ML estimates for possibly hypothetical materials (not simulated directly).

With ML-r2SCAN+rVV10, we obtain for amorphous Se16Pt16Sn15S53 (remark: a learned potential made the glass) a density ρ of 4.73 g cm⁻³.